Estimated by a model fitted to DFT

Formula	Symmetry	System	Method	Remark	Result
diamond-cubic C	Fd-3m	Ti_i diffusion, charge state +1	ML-predicted HSE06	-	migration barrier 1.87 eV
cubic In2O3	-	Be_i–C_i complex	ML-estimated HSE06	-	E_bind (positive if bound) for (Be_i-C_i)[+] from Be_i[2+] + C_i[0] + e⁻ 1.15 eV
beta-Ga2O3	C2/m	K on Ga's site next to S on O's site	ML-HSE06	-	E_bind (positive if bound) for Fermi level at the host's own trapped hole's level 1.97 eV
2H-AlN	-	B_Al–Sn_Al complex	ML-estimated HSE06	shallow levels aren't counted	charge-state transition level (2+/+) referenced to the VBM 0 eV
α-Al2O3	R-3c	W_Al–N_i complex	surrogate HSE06	-	E_bind (positive if bound) for (W_Al-N_i)[2−] from W_Al[−] + N_i[−] 0.6 eV
alpha-quartz SiO2	P3221	Na on Si's site next to Sb on Si's site	ML-HSE06	shallow levels aren't counted	charge-state transition level (0/−) referenced to the VBM 2.85 eV
BN	F-43m	In on B's site next to Nb on B's site	ML-estimated HSE06	shallow levels aren't counted	charge-state transition level (−/2−) referenced to the VBM 5.57 eV
rhombohedral LaAlO3	R-3c	Be on La's site next to interstitial H	estimated HSE06	-	E_bind (positive if bound) for neutral pair from neutral constituents 6.03 eV